Machine-learning estimates, not calculations

Compound  Functional  Remark  Ideal work of separation (W_sep) [J m⁻²]
rhombohedral Ca2PI(10-14)/brownmillerite Ba2In2O5(100) junction  ML-estimated r2SCAN+rVV10  -  1.08
P-6m2 WC(11-20) on P-31m CaSb2O6(10-11)  ML-estimated r2SCAN+rVV10  this method failed a lab check: work of separation  2.76
α-V2C(110)/orthorhombic Sr2SnS4(100) junction  ML-estimated r2SCAN+rVV10  this method failed a lab check: work of separation  2.49
cubic VH2(111)/fcc Ag(110) junction  ML-estimated r2SCAN+rVV10  -  1.56